| crystal | space group | functional | remark | result |
|---|---|---|---|---|
| Fe$_{2}$RhGa | #123 | ML-r2SCAN meta-GGA | - | plasma energy ħω_p 4.85 eV |
| Fe2RhAg | F-43m | ML-DFT (PBEsol) | - | room-temperature resistivity 7.4 μΩ cm |
| NaCd$_{2}$GaF$_{8}$ | #65 | ML-r2SCAN meta-GGA | - | estimated electronic band gap 4.52 eV |
| junction between In$_{0.5625}$Al$_{0.4375}$P and In$_{0.1875}$Ga$_{0.8125}$As$_{0.5625}$P$_{0.4375}$, strained to GaAs (110) | - | ML-HSE06 with spin–orbit coupling | this method failed a lab check | ΔE$_{v}$ (In$_{0.5625}$Al$_{0.4375}$P relative to In$_{0.1875}$Ga$_{0.8125}$As$_{0.5625}$P$_{0.4375}$) -0.50 eV |
| amorphous Ga0.6Ta0.4O1.9 on GaN | - | ML-r2SCAN with hybrid band edges | a learned potential made the glass; this method failed a lab check | ΔE$_{c}$ (Ga$_{0.6}$Ta$_{0.4}$O$_{1.9}$ relative to GaN) 1.47 eV |
| Rh$_{2}$Ge on N-terminated diamond (001) | - | ML-r2SCAN with HSE06 band edges | this method failed a lab check | Φ$_{Bn}$ 3.24 eV |
| junction between β-Al$_{0.75}$Ga$_{1.25}$O$_{3}$ and β-AlGaO$_{3}$, strained to β-Al$_{1.25}$Ga$_{0.75}$O$_{3}$ (001) | - | an ML model of a dielectric-dependent hybrid with spin–orbit coupling | this method failed a lab check | ΔE$_{c}$ (β-AlGaO$_{3}$ relative to β-Al$_{0.75}$Ga$_{1.25}$O$_{3}$) 0.30 eV |
| RuAl6Ge2 | P-62m | ML-DFT (PBEsol) | - | modulus of elasticity in shear 42.3 GPa |